compound; theory; remark; work of separation per unit area [J/m²]
body-centered cubic Ra(110) on cubic YMg(110), lattice match 4; ML-r2SCAN+rVV10; this method failed a lab check; 1.04
rhombohedral Bi2Te2S(0001) on fcc Cu(111), lattice match 2; ML-r2SCAN+rVV10; this method failed a lab check; 1.05
cubic SrO(100) on trigonal BaMg2P2(10-11); ML-r2SCAN+rVV10; this method failed a lab check; 0.75
I4/mmm NbPd3(001) on Fm-3m MgO(100), fit 2; ML-r2SCAN+rVV10; this method failed a lab check; 1.12